1. film of B4C(010) on Si(111): ML-r2SCAN+rVV10 with HSE06 band edges VBM of the film relative to the substrate -1.06 eV
2. film of RbCl(100) on GeSb2Te4(0001), coincidence cell 2: ML-r2SCAN+rVV10 with HSE06 band edges VBM of the film relative to the substrate -2.56 eV
3. film of RbSmSe2(10-14) on cubic PbTiO3(100): ML-r2SCAN+rVV10 with HSE06 band edges (remark: 4f levels left out) VBM of the film relative to the substrate 1.56 eV
4. film of SiO2(001) [I-42d] on La2SiO5(100): ML-r2SCAN+rVV10 with HSE06 band edges VBM of the film relative to the substrate -1.76 eV
5. film of CoAl2O4(100) on ScAuSn(100): ML-r2SCAN+rVV10 with HSE06 band edges VBM of the film relative to the substrate -2.92 eV
6. film of PrOBr(001) on Ba2SnO4(001): ML-r2SCAN+rVV10 with HSE06 band edges (remark: 4f levels left out) VBM of the film relative to the substrate -2.67 eV
7. P42/nmc HfO2(100) on R-3m RbHoSe2(11-20), fit 4: ML-r2SCAN+rVV10 with HSE06 band edges (remark: 4f levels left out) VBM of the film relative to the substrate -2.71 eV
8. film of Th3N4(0001) on Cs2S(001): ML-r2SCAN+rVV10 with HSE06 band edges VBM of the film relative to the substrate 0.38 eV
9. film of B6O(0001) on zinc-blende BN(100): ML-r2SCAN+rVV10 with HSE06 band edges VBM of the film relative to the substrate 0.15 eV
10. film of LiI(100) on Ag2BaSnS4(100): ML-r2SCAN+rVV10 with HSE06 band edges VBM of the film relative to the substrate -1.12 eV
11. film of LiH(100) on Y3TaO7(110): ML-r2SCAN+rVV10 with HSE06 band edges VBM of the film relative to the substrate 1.59 eV
12. film of AlAs(110) on ZnTe(111)B: ML-r2SCAN+rVV10 with HSE06 band edges VBM of the film relative to the substrate -0.28 eV
13. film of NaInSe2(10-11) on trigonal Pr2O3(01-11): ML-r2SCAN+rVV10 with HSE06 band edges (remark: 4f levels left out) VBM of the film relative to the substrate 0.86 eV
14. film of PdSe(110) on ZrGeTe4(010): ML-r2SCAN+rVV10 with HSE06 band edges VBM of the film relative to the substrate -0.72 eV
15. Fd-3m Ca2Nb2O7(110) on Pm-3m KZnF3(110): ML-r2SCAN+rVV10 with HSE06 band edges VBM of the film relative to the substrate 2.59 eV
16. film of Ba5Nb4O15(0001) on InP(111)B: ML-r2SCAN+rVV10 with HSE06 band edges VBM of the film relative to the substrate -2.91 eV
17. film of WO3(001) on MoSe2(0001): ML-r2SCAN+rVV10 with HSE06 band edges VBM of the film relative to the substrate -2.17 eV
18. Pnma LaInO3(100) on P-4m2 CdZnTe2(100) [zincblende (110)]: ML-r2SCAN+rVV10 with HSE06 band edges VBM of the film relative to the substrate -2.23 eV
19. film of As2Se3(010) on NbFeSb(100), coincidence cell 3: ML-r2SCAN+rVV10 with HSE06 band edges VBM of the film relative to the substrate -0.14 eV
20. Fm-3m MnSe(100) on Fm-3m CaS(100), fit 2: ML-r2SCAN+rVV10 with HSE06 band edges VBM of the film relative to the substrate 1.61 eV
21. film of Mg2Sn(110) on CuInS2(101): ML-r2SCAN+rVV10 with HSE06 band edges VBM of the film relative to the substrate 1.07 eV
22. P4/nmm BaZrN2(001) on F-43m YPtSb(100): ML-r2SCAN+rVV10 with HSE06 band edges VBM of the film relative to the substrate -1.28 eV
23. film of PrScO3(101) on CaAgP(10-10): ML-r2SCAN+rVV10 with HSE06 band edges (remark: 4f levels left out) VBM of the film relative to the substrate -3.83 eV
24. film of Ba2ZrO4(001) on ZnTe(100): ML-r2SCAN+rVV10 with HSE06 band edges VBM of the film relative to the substrate -2.20 eV
25. film of SnF4(001) on AgInO2(01-12): ML-r2SCAN+rVV10 with HSE06 band edges VBM of the film relative to the substrate -4.79 eV
26. film of LaLuO3(100) on AlInP2(112) [zincblende (110)]: ML-r2SCAN+rVV10 with HSE06 band edges VBM of the film relative to the substrate -2.17 eV
27. film of Mg2Ge(110) on Si2N2O(110): ML-r2SCAN+rVV10 with HSE06 band edges VBM of the film relative to the substrate 3.29 eV
28. film of Na2Te(111) on BaMgF4(010), coincidence cell 2: ML-r2SCAN+rVV10 with HSE06 band edges VBM of the film relative to the substrate 5.61 eV
29. film of cubic ZnS(111)B on RbDyO2(10-14): ML-r2SCAN+rVV10 with HSE06 band edges (remark: 4f levels left out) VBM of the film relative to the substrate 0.59 eV
30. film of GaSb(110) on TiPtGe(110), coincidence cell 2: ML-r2SCAN+rVV10 with HSE06 band edges VBM of the film relative to the substrate 0.05 eV
31. film of SiSe2(100) on InPO4(010): ML-r2SCAN+rVV10 with HSE06 band edges VBM of the film relative to the substrate 3.00 eV
32. film of La4O4Se3(100) on CaZn2As2(10-11): ML-r2SCAN+rVV10 with HSE06 band edges VBM of the film relative to the substrate -1.65 eV